Q: What does ML-r2SCAN with HSE06 band edges give for Li on the Sr site (LiSr) in Sr8DyCrS6O5 (#2) (at the defect's most favorable μ limit) (remark: further charges may be stable)?
A: The midgap formation energy is 0.63 eV.

Q: What does ML-r2SCAN with HSE06 band edges give for antisite Sn on the Mg sublattice (SnMg) in SnMgAs2 (#115) (at the defect's most favorable μ limit) (remark: further charges may be stable)?
A: The midgap formation energy is 0.01 eV.

Q: What does ML-r2SCAN with HSE06 band edges give for Cs on Sb's site in Cs4Sb2O5 (Cm) (in the growth that favours it most) (remark: further charges may be stable)?
A: The midgap formation energy is 2.26 eV.

Task: estimate the ML-r2SCAN with HSE06 band edges result for Al on the Zn site (AlZn) in zinc sulphide (ZnS) (#216) (at the defect's most favorable μ limit) (remark: further charges may be stable).
Answer: midgap formation energy -0.33 eV

Q: What does ML-r2SCAN with HSE06 band edges give for Nd on Ca's site in CaAl2S4 (Fddd) (in the growth that favours it most) (remark: further charges may be stable)?
A: The midgap formation energy is -0.24 eV.

Task: estimate the ML model of the study of a defect (r2SCAN, against HSE06's band edges, with one trapped carrier's self-interaction removed) result for Cd on the In site (CdIn) in indium monoxide (InO) (#139) (remark: further charges may be stable).
Answer: defect formation enthalpy at mid-gap EF under the growth conditions most favourable to the defect 1.55 eV

Q: What does ML-r2SCAN with HSE06 band edges give for interstitial Si in CaLaSiPS6 (R3) (in the growth that favours it most) (remark: further charges may be stable)?
A: The midgap formation energy is 2.77 eV.

Q: What does ML-r2SCAN with HSE06 band edges give for the Ta self-interstitial (Ta_i) in TlTaSe3 (#62) (at the defect's most favorable μ limit) (remark: further charges may be stable)?
A: The midgap formation energy is 0.88 eV.

Q: What does ML-r2SCAN with HSE06 band edges give for interstitial Cu (Cu_i) in bismuth(III) oxide (Bi2O3) (#56) (at the defect's most favorable μ limit) (remark: further charges may be stable)?
A: The midgap formation energy is 0.89 eV.

Task: estimate the ML-r2SCAN+rVV10 with HSE06 band edges result for a Si monovacancy (VSi) in Si2Se3 (#62) (at the defect's most favorable μ limit) (remark: further charges may be stable).
Answer: midgap formation energy 0.24 eV

Task: estimate the ML-r2SCAN with HSE06 band edges result for the Ta self-interstitial (Ta_i) in Y3TaO7 (#2) (at the defect's most favorable μ limit) (remark: further charges may be stable).
Answer: midgap formation energy -0.73 eV

Q: What does ML-r2SCAN with HSE06 band edges give for Ba on the K site (BaK) in CsKHgO2 (#107) (at the defect's most favorable μ limit) (remark: further charges may be stable)?
A: The midgap formation energy is 0.13 eV.

Task: estimate the ML-r2SCAN+rVV10 with HSE06 band edges result for O on the Te site (OTe) in Cu3Ga3Te4Se2 (#5) (at the defect's most favorable μ limit) (remark: further charges may be stable).
Answer: midgap formation energy 1.60 eV

Task: estimate the ML-r2SCAN+rVV10 with HSE06 band edges result for Cl on the Se site (ClSe) in AGSe (AgGaSe2) (#122) (at the defect's most favorable μ limit) (remark: further charges may be stable).
Answer: midgap formation energy 0.81 eV

Q: What does ML-r2SCAN with HSE06 band edges give for P on S's site in ZnAu2GeS4 (I-4) (in the growth that favours it most) (remark: further charges may be stable)?
A: The midgap formation energy is 1.28 eV.

Q: What does ML-r2SCAN with HSE06 band edges give for antisite Sc on the Ba sublattice (ScBa) in Ba2Sc2Se5 (#2) (at the defect's most favorable μ limit) (remark: further charges may be stable)?
A: The midgap formation energy is 0.57 eV.

Q: What does ML-r2SCAN with HSE06 band edges give for antisite Ce on the Ni sublattice (CeNi) in Ac4Ce2MgNiO12 (#1) (at the defect's most favorable μ limit) (remark: further charges may be stable)?
A: The midgap formation energy is 0.47 eV.

Task: estimate the ML-r2SCAN with HSE06 band edges result for F on the O site (FO) in Ba6SrZr(BO3)6 (#148) (at the defect's most favorable μ limit) (remark: further charges may be stable).
Answer: midgap formation energy 0.27 eV

Task: estimate the ML-r2SCAN+rVV10 with HSE06 band edges result for N on the Te site (NTe) in scandium(III) telluride (Sc2Te3) (#70) (at the defect's most favorable μ limit) (remark: further charges may be stable).
Answer: midgap formation energy 1.34 eV

Task: estimate the ML-r2SCAN+rVV10 with HSE06 band edges result for Be on the B site (BeB) in Si2B11P (#36) (at the defect's most favorable μ limit) (remark: further charges may be stable).
Answer: midgap formation energy 1.40 eV

Q: What does ML-r2SCAN with HSE06 band edges give for P on the S site (PS) in Mg5CdS6 (#12) (at the defect's most favorable μ limit) (remark: further charges may be stable)?
A: The midgap formation energy is 1.31 eV.

Task: estimate the ML-r2SCAN+rVV10 with HSE06 band edges result for Mg on Al's site in InAlSb2 (R3m) (in the growth that favours it most) (remark: further charges may be stable).
Answer: midgap formation energy 0.01 eV

Task: estimate the ML-r2SCAN with HSE06 band edges result for Tb on the Mg site (TbMg) in magnesium selenite (MgSeO3) (#62) (at the defect's most favorable μ limit) (remark: further charges may be stable).
Answer: midgap formation energy 1.69 eV

Task: estimate the ML-r2SCAN+rVV10 with HSE06 band edges result for Cl on the Te site (ClTe) in indium monotelluride (InTe) (#166) (at the defect's most favorable μ limit) (remark: further charges may be stable).
Answer: midgap formation energy 1.00 eV